# Learned estimates of DFT results (not simulated directly)

Within ML-r2SCAN+rVV10 with HSE06 band edges, v_K in orthorhombic KSrP in Pnma (at the chemical potential limit most favorable to the defect) (remark: further charges may be stable) is found to have a formation energy for E_F in the middle of the band gap of 0.6 eV.
Interstitial Mn in La3GaSeO8 in P21/c was studied in an ML model of the study of a defect (r2SCAN, against HSE06's band edges) (remark: further charges may be stable), where its mid-gap defect formation energy in the most favourable chemical-potential limit equals 3.2 eV.
Mg on In's site in InGaSb2 in P-4m2 was studied in an ML model of the study of a defect (r2SCAN+rVV10, against HSE06's band edges) (remark: further charges may be stable), where its mid-gap defect formation energy in the most favourable chemical-potential limit equals 0.3 eV.
N_Te in tetragonal Mg4TeSe2S in I-42m (at the chemical potential limit most favorable to the defect) was studied in ML-r2SCAN+rVV10 with HSE06 band edges (remark: further charges may be stable), where its formation energy for E_F in the middle of the band gap equals 1.6 eV.
Ge_Cd in rhombohedral Cd4S3Se in R3m (at the chemical potential limit most favorable to the defect) was studied in ML-r2SCAN+rVV10 with HSE06 band edges (remark: further charges may be stable), where its formation energy for E_F in the middle of the band gap equals 0.6 eV.
N_O in monoclinic BaSi(PO4)2 in C2/m (at the chemical potential limit most favorable to the defect) was studied in ML-r2SCAN with HSE06 band edges (remark: further charges may be stable), where its formation energy for E_F in the middle of the band gap equals 1.6 eV.
Within ML-r2SCAN+rVV10 with HSE06 band edges, v_Se in tetragonal Ag3InAl2Se6 in I-4 (at the chemical potential limit most favorable to the defect) (remark: further charges may be stable) is found to have a formation energy for E_F in the middle of the band gap of 1.8 eV.
Within ML-r2SCAN+rVV10 with HSE06 band edges, Ge_Mg in tetragonal Mg2GeSiAs4 in I-4 (at the chemical potential limit most favorable to the defect) (remark: further charges may be stable) is found to have a formation energy for E_F in the middle of the band gap of 1.3 eV.
Nb_Ag in tetragonal Ag2BeSnS4 in I-4 (at the chemical potential limit most favorable to the defect) was studied in ML-r2SCAN with HSE06 band edges (remark: further charges may be stable), where its formation energy for E_F in the middle of the band gap equals 3.1 eV.
In_Li in triclinic lithium ditungstate in P-1 (at the chemical potential limit most favorable to the defect) was studied in ML-r2SCAN with HSE06 band edges (remark: further charges may be stable), where its formation energy for E_F in the middle of the band gap equals -0.3 eV.
Within ML-r2SCAN+rVV10 with HSE06 band edges, N_Te in triclinic Cs2GdZnAgTe6 in P-1 (at the chemical potential limit most favorable to the defect) (remark: further charges may be stable) is found to have a formation energy for E_F in the middle of the band gap of 3.5 eV.
Within ML-r2SCAN+rVV10 with HSE06 band edges, F on Se's site in SrLaUInSe4 in P2/m (in the growth that favours it most) (remark: further charges may be stable) is found to have a formation energy for E_F in the middle of the band gap of 1.5 eV.
V_Bi in orthorhombic BiInSe3 in Pnma (at the chemical potential limit most favorable to the defect) was studied in ML-r2SCAN+rVV10 with HSE06 band edges (remark: further charges may be stable), where its formation energy for E_F in the middle of the band gap equals 1.3 eV.
Within ML-r2SCAN+rVV10 with HSE06 band edges, Pt_i in wurtz-kesterite Ag2CdSnS4 (at the chemical potential limit most favorable to the defect) (remark: further charges may be stable) is found to have a formation energy for E_F in the middle of the band gap of 2.2 eV.
Within an ML model of the study of a defect (r2SCAN, against HSE06's band edges), Co_i in rhombohedral copper(I) thiocyanate in R3m (remark: further charges may be stable) is found to have a mid-gap defect formation energy in the most favourable chemical-potential limit of 3.0 eV.
H_i in orthorhombic perovskite barium titanate was studied in an ML model of the study of a defect (r2SCAN, against HSE06's band edges, with one trapped carrier's self-interaction removed) (remark: further charges may be stable), where its mid-gap defect formation energy in the most favourable chemical-potential limit equals 0.5 eV.
Within ML-r2SCAN+rVV10 with HSE06 band edges, Ga on Mg's site in Mg2Cd2TeSe3 in C2 (in the growth that favours it most) (remark: further charges may be stable) is found to have a formation energy for E_F in the middle of the band gap of -0.1 eV.
Within an ML model of the study of a defect (r2SCAN, against HSE06's band edges), Cd_Si in tetragonal HfTiSi2O8 in I-4m2 (remark: further charges may be stable) is found to have a mid-gap defect formation energy in the most favourable chemical-potential limit of 4.2 eV.
H_i in hexagonal RbCdSb in P63/mmc was studied in an ML model of the study of a defect (r2SCAN+rVV10, against HSE06's band edges, with one trapped carrier's self-interaction removed) (remark: further charges may be stable), where its mid-gap defect formation energy in the most favourable chemical-potential limit equals 1.4 eV.
Within an ML model of the study of a defect (r2SCAN+rVV10, against HSE06's band edges), Ag_i in trigonal Ac2H2TeSe in P-3m1 (remark: further charges may be stable) is found to have a mid-gap defect formation energy in the most favourable chemical-potential limit of 1.7 eV.
Within ML-r2SCAN with HSE06 band edges, O_As in cubic TaRuAs in F-43m (at the chemical potential limit most favorable to the defect) (remark: further charges may be stable) is found to have a formation energy for E_F in the middle of the band gap of 5.8 eV.
Within an ML model of the study of a defect (r2SCAN+rVV10, against HSE06's band edges, with one trapped carrier's self-interaction removed), Sb_Te in hexagonal magnesium telluride in P63/mmc (remark: further charges may be stable) is found to have a mid-gap defect formation energy in the most favourable chemical-potential limit of 0.7 eV.
N_O in orthorhombic Ca2Pm2Ti2O9 in Pbcn (at the chemical potential limit most favorable to the defect) was studied in ML-r2SCAN with HSE06 band edges (remark: further charges may be stable), where its formation energy for E_F in the middle of the band gap equals 1.6 eV.
Within ML-r2SCAN+rVV10 with HSE06 band edges, B vacancy in Ga7BSe20 in Cm (in the growth that favours it most) (remark: further charges may be stable) is found to have a formation energy for E_F in the middle of the band gap of 0.7 eV.
Within ML-r2SCAN with HSE06 band edges, N_Te in orthorhombic K3AuTe in Cmcm (at the chemical potential limit most favorable to the defect) (remark: further charges may be stable) is found to have a formation energy for E_F in the middle of the band gap of 3.4 eV.
P_S in orthorhombic Mg4Te3S in Pmm2 was studied in an ML model of the study of a defect (r2SCAN+rVV10, against HSE06's band edges, with one trapped carrier's self-interaction removed) (remark: further charges may be stable), where its mid-gap defect formation energy in the most favourable chemical-potential limit equals 0.5 eV.
Co on Zn's site in Zn2WO4 in C2/c (in the growth that favours it most) was studied in ML-r2SCAN with HSE06 band edges (remark: further charges may be stable), where its formation energy for E_F in the middle of the band gap equals 1.3 eV.
Mg vacancy in SrMg2P2 in P-3m1 (in the growth that favours it most) was studied in ML-r2SCAN+rVV10 with HSE06 band edges (remark: further charges may be stable), where its formation energy for E_F in the middle of the band gap equals 1.8 eV.
Cu_i in monoclinic Al4In7As3P8 in P21 was studied in an ML model of the study of a defect (r2SCAN, against HSE06's band edges) (remark: further charges may be stable), where its mid-gap defect formation energy in the most favourable chemical-potential limit equals 1.2 eV.
Within ML-r2SCAN with HSE06 band edges, v_Hf in monoclinic Mg2Hf2AsP3 in C2 (at the chemical potential limit most favorable to the defect) (remark: further charges may be stable) is found to have a formation energy for E_F in the middle of the band gap of 3.4 eV.
Within ML-r2SCAN with HSE06 band edges, N on O's site in Rb4ThMo4O16 in C2/c (in the growth that favours it most) (remark: further charges may be stable) is found to have a formation energy for E_F in the middle of the band gap of 2.9 eV.